Hf2IrZn in Fm-3m; ML-DFT (r2SCAN); predicted bandgap energy 0.00 eV
Co2P in Pm, (110) surface; ML-DFT (r2SCAN); surface energy 1.87 J/m²
MgCu2 on InP(110); ML-DFT (r2SCAN); interfacial energy 0.42 J/m²
BaO9Si4 in P-6c2, Ag dopant on a Si site; ML-hybrid DFT (HSE06) (remark: further charges may be stable); (0/1−) CTL above the VBM 1.69 eV
C5H5N3O in P21/c, interstitial N; ML-DD-RSH-CAM (remark: further charges may be stable); (0/1−) CTL above the VBM 3.41 eV
La0.5Bi0.5ScO3/SrSnO3 on PrScO3(001); an ML model of a dielectric-dependent hybrid + spin-orbit coupling (remark: this method failed a lab check); band offset CBM(SrSnO3) − CBM(La0.5Bi0.5ScO3) -0.90 eV
amorphous As79Sc21 oxide; an ML model of a learned potential; mass density ρm 3.56 g/cm3
TiO2-terminated SrTiO3(001)/Ca(111) interface; ML-r2SCAN+rVV10 with HSE06 band edges; n-type SBH -0.13 eV